Within ML-r2SCAN meta-GGA, MnW/a-ZrO2 (remark: a learned potential made the glass; this method failed a lab check) is found to have a gate electrode EWF of 4.11 eV.
crystalline W3Zr/a-ZrO2, with 2 O/nm² at the interface was studied in ML-r2SCAN meta-GGA (remark: a learned potential made the glass; this method failed a lab check), where its gate electrode EWF equals 3.82 eV.
Within ML-r2SCAN meta-GGA, MgTa on amorphous ZrO2 (remark: a learned potential made the glass; this method failed a lab check) is found to have a gate electrode EWF of 3.53 eV.
Within ML-r2SCAN meta-GGA, Ru3Al on amorphous Al2O3 with 4.5 O/nm² between them (remark: a learned potential made the glass; this method failed a lab check) is found to have a gate electrode EWF of 4.97 eV.
Within ML-r2SCAN meta-GGA, Cd3Rh/a-Al2O3 (remark: a learned potential made the glass; this method failed a lab check) is found to have a gate electrode EWF of 3.86 eV.
Within ML-r2SCAN meta-GGA, crystalline ZrRu/a-Al2O3 (remark: a learned potential made the glass; this method failed a lab check) is found to have a gate electrode EWF of 3.82 eV.
Within ML-r2SCAN meta-GGA, crystalline Ti3AlN4/a-Al2O3 (remark: a learned potential made the glass; this method failed a lab check) is found to have a gate electrode EWF of 3.26 eV.
crystalline scandium nitride/a-HfO2, with 2 O/nm² at the interface was studied in ML-r2SCAN meta-GGA (remark: a learned potential made the glass; this method failed a lab check), where its gate electrode EWF equals 4.55 eV.
Within ML-r2SCAN meta-GGA, NiCu/a-ZrO2 (remark: a learned potential made the glass; this method failed a lab check) is found to have a gate electrode EWF of 4.23 eV.
crystalline molybdenum monocarbide/a-Al2O3 was studied in ML-r2SCAN meta-GGA (remark: a learned potential made the glass; this method failed a lab check), where its gate electrode EWF equals 4.15 eV.
Within ML-r2SCAN meta-GGA, crystalline Hf3Nb/a-SiO2 (remark: a learned potential made the glass; this method failed a lab check) is found to have a gate electrode EWF of 3.69 eV.
Within ML-r2SCAN meta-GGA, Nb3Ti/a-HfSiO4, with 4.5 O/nm² at the interface (remark: a learned potential made the glass; this method failed a lab check) is found to have a gate electrode EWF of 4.20 eV.
IrHf/a-Al2O3 was studied in ML-r2SCAN meta-GGA (remark: a learned potential made the glass; this method failed a lab check), where its gate electrode EWF equals 3.89 eV.
Within ML-r2SCAN meta-GGA, crystalline W3Al/a-ZrO2 (remark: a learned potential made the glass; this method failed a lab check) is found to have a gate electrode EWF of 3.93 eV.
Within ML-r2SCAN meta-GGA, Re3Be/a-SiO2 (remark: a learned potential made the glass; this method failed a lab check) is found to have a gate electrode EWF of 4.17 eV.
Within ML-r2SCAN meta-GGA, TlZr/a-Al2O3 (remark: a learned potential made the glass; this method failed a lab check) is found to have a gate electrode EWF of 3.87 eV.